# Values estimated by a neural network for known or invented materials (not calculations)

At the ML-r²SCAN with hybrid band edges level, amorphous Si0.7Hf0.3O2 on SiGe (remark: a learned potential made the glass; this method failed a lab check) shows a ΔEc (Si₀.₇Hf₀.₃O₂ relative to SiGe) of 3.07 eV. At the ML-r²SCAN with hybrid band edges, after melting in r²SCAN level, Ga₀.₇Hf₀.₃O₁.₆₅/InGaAs₂ (remark: this method failed a lab check) shows a ΔEc (Ga₀.₇Hf₀.₃O₁.₆₅ relative to InGaAs₂) of 1.47 eV. According to ML-r²SCAN with hybrid band edges, amorphous Ti0.6Ge0.4O2 on InAlAs2 (remark: a learned potential made the glass; this method failed a lab check) has a ΔEc (Ti₀.₆Ge₀.₄O₂ relative to InAlAs₂) of 0.86 eV. According to ML-r²SCAN with hybrid band edges, Ta₀.₇Al₀.₃O₂.₂/1L-MoTe₂ (remark: a learned potential made the glass; this method failed a lab check) has a ΔEc (Ta₀.₇Al₀.₃O₂.₂ relative to MoTe₂) of 0.72 eV. According to ML-r²SCAN with hybrid band edges, amorphous Hf0.9Zr0.1O2 on GaSb (remark: a learned potential made the glass; this method failed a lab check) has a ΔEc (Hf₀.₉Zr₀.₁O₂ relative to GaSb) of 2.25 eV. At the ML-r²SCAN with hybrid band edges level, Dy₀.₇Zr₀.₃O₁.₄₁N₀.₁₆/Si (remark: a learned potential made the glass; this method failed a lab check; 4f levels left out) shows a ΔEc (Dy₀.₇Zr₀.₃O₁.₄₁N₀.₁₆ relative to Si) of 1.46 eV. According to ML-r²SCAN with hybrid band edges, Ge₀.₆Hf₀.₄O₂/Ge (remark: a learned potential made the glass; this method failed a lab check) has a ΔEc (Ge₀.₆Hf₀.₄O₂ relative to Ge) of 1.93 eV. According to ML-r²SCAN with hybrid band edges, amorphous Hf0.9Nd0.1O1.95 on GaSb (remark: a learned potential made the glass; this method failed a lab check; 4f levels left out) has a ΔEc (Hf₀.₉Nd₀.₁O₁.₉₅ relative to GaSb) of 2.32 eV. At the ML-r²SCAN with hybrid band edges level, Si₀.₈Hf₀.₂O₂/Ge₇Sn (remark: a learned potential made the glass; this method failed a lab check) shows a ΔEc (Si₀.₈Hf₀.₂O₂ relative to Ge₇Sn) of 4.39 eV. At the ML-r²SCAN with hybrid band edges level, Ca₀.₈Er₀.₂O₁.₁/GaN (remark: a learned potential made the glass; this method failed a lab check; 4f levels left out) shows a ΔEc (Ca₀.₈Er₀.₂O₁.₁ relative to GaN) of 1.06 eV. At the ML-r²SCAN with hybrid band edges level, Y₀.₈Sr₀.₂O₁.₄/GaN (remark: a learned potential made the glass; this method failed a lab check) shows a ΔEc (Y₀.₈Sr₀.₂O₁.₄ relative to GaN) of 1.44 eV. At the ML-r²SCAN with hybrid band edges level, Ta₀.₆Y₀.₄O₂.₁/Si (remark: a learned potential made the glass; this method failed a lab check) shows a ΔEc (Ta₀.₆Y₀.₄O₂.₁ relative to Si) of 1.02 eV. At the ML-r²SCAN with hybrid band edges level, amorphous Si0.7P0.3O2.15 on GaAs (remark: a learned potential made the glass; this method failed a lab check) shows a ΔEc (Si₀.₇P₀.₃O₂.₁₅ relative to GaAs) of 3.84 eV. According to ML-r²SCAN with hybrid band edges, amorphous Sc0.9Mg0.1O1.45 on Ga2AsP (remark: a learned potential made the glass; this method failed a lab check) has a ΔEc (Sc₀.₉Mg₀.₁O₁.₄₅ relative to Ga₂AsP) of 1.59 eV. According to ML-r²SCAN with hybrid band edges, Ta₀.₆La₀.₄O₂.₁/GaN (remark: a learned potential made the glass; this method failed a lab check) has a ΔEc (Ta₀.₆La₀.₄O₂.₁ relative to GaN) of 1.69 eV. According to ML-r²SCAN with hybrid band edges, Si₀.₈Ba₀.₂O₁.₈/GaN (remark: a learned potential made the glass; this method failed a lab check) has a ΔEc (Si₀.₈Ba₀.₂O₁.₈ relative to GaN) of 3.20 eV. At the ML-r²SCAN with hybrid band edges level, Bi₂O₃/Ge (remark: a learned potential made the glass; this method failed a lab check) shows a ΔEc (Bi₂O₃ relative to Ge) of 0.91 eV. According to ML-r²SCAN with hybrid band edges, Nb₀.₈Pr₀.₂O₂.₃/1L-MoS₂ (remark: a learned potential made the glass; this method failed a lab check; 4f levels left out) has a ΔEc (Nb₀.₈Pr₀.₂O₂.₃ relative to MoS₂) of 0.93 eV. At the ML-r²SCAN with hybrid band edges level, Zr₀.₈Y₀.₂O₁.₃₈N₀.₃₅/GaN (remark: a learned potential made the glass; this method failed a lab check) shows a ΔEc (Zr₀.₈Y₀.₂O₁.₃₈N₀.₃₅ relative to GaN) of 0.93 eV. At the ML-r²SCAN with hybrid band edges level, Ge₀.₈Si₀.₂O₁.₇₁N₀.₁₉/GaN (remark: a learned potential made the glass; this method failed a lab check) shows a ΔEc (Ge₀.₈Si₀.₂O₁.₇₁N₀.₁₉ relative to GaN) of 1.18 eV. At the ML-r²SCAN with hybrid band edges level, GeO₂/GaN (remark: a learned potential made the glass; this method failed a lab check) shows a ΔEc (GeO₂ relative to GaN) of 0.94 eV. According to ML-r²SCAN with hybrid band edges, Ti₀.₉Hf₀.₁O₂/GaN (remark: a learned potential made the glass; this method failed a lab check) has a ΔEc (Ti₀.₉Hf₀.₁O₂ relative to GaN) of 0.65 eV. According to ML-r²SCAN with hybrid band edges, Nb₀.₆Hf₀.₄O₁.₄N₀.₆/InAlAs₂ (remark: a learned potential made the glass; this method failed a lab check) has a ΔEc (Nb₀.₆Hf₀.₄O₁.₄N₀.₆ relative to InAlAs₂) of 0.19 eV. According to ML-r²SCAN with hybrid band edges, AlDyO₃/GaN (remark: a learned potential made the glass; this method failed a lab check; 4f levels left out) has a ΔEc (AlDyO₃ relative to GaN) of 1.90 eV. At the ML-r²SCAN with hybrid band edges level, Ti₀.₉Sr₀.₁O₁.₉/1L-MoS₂ (remark: a learned potential made the glass; this method failed a lab check) shows a ΔEc (Ti₀.₉Sr₀.₁O₁.₉ relative to MoS₂) of 0.84 eV. At the ML-r²SCAN with hybrid band edges level, P₀.₈Y₀.₂O₂.₃/1L-MoS₂ (remark: a learned potential made the glass; this method failed a lab check) shows a ΔEc (P₀.₈Y₀.₂O₂.₃ relative to MoS₂) of 3.19 eV. At the ML-r²SCAN with hybrid band edges level, Ti₀.₉Zn₀.₁O₁.₃₈Sb₀.₃₅/GaN (remark: a learned potential made the glass; this method failed a lab check) shows a ΔEc (Ti₀.₉Zn₀.₁O₁.₃₈Sb₀.₃₅ relative to GaN) of 0.51 eV. At the ML-r²SCAN with hybrid band edges level, Sr₂Al₂O₅/GaN (remark: a learned potential made the glass; this method failed a lab check) shows a ΔEc (Sr₂Al₂O₅ relative to GaN) of 1.94 eV. According to ML-r²SCAN with hybrid band edges, Si₀.₉Sr₀.₁O₁.₉/Si (remark: a learned potential made the glass; this method failed a lab check) has a ΔEc (Si₀.₉Sr₀.₁O₁.₉ relative to Si) of 2.67 eV. At the ML-r²SCAN with hybrid band edges level, Ga₀.₈Sc₀.₂O₁.₅/4H-SiC (remark: a learned potential made the glass; this method failed a lab check) shows a ΔEc (Ga₀.₈Sc₀.₂O₁.₅ relative to 4H-SiC) of -0.59 eV. According to ML-r²SCAN with hybrid band edges, amorphous Sr0.8Mg0.2O1 on 4H-SiC (remark: a learned potential made the glass; this method failed a lab check) has a ΔEc (Sr₀.₈Mg₀.₂O₁ relative to 4H-SiC) of -0.48 eV. According to ML-r²SCAN with hybrid band edges, Hf₀.₆Sc₀.₄O₁.₈/GaAs (remark: a learned potential made the glass; this method failed a lab check) has a ΔEc (Hf₀.₆Sc₀.₄O₁.₈ relative to GaAs) of 2.07 eV.